Estimates for ideal, clean interfaces

Within ML-r2SCAN+rVV10, Im-3m W(110) on F-43m BP(100) (remark: this method failed a lab check: work of separation) is found to have a work of separation of 4.32 J/m². Within ML-r2SCAN+rVV10, Fm-3m Ag(100) on Immm V3B4(001) is found to have a work of separation of 3.52 J/m².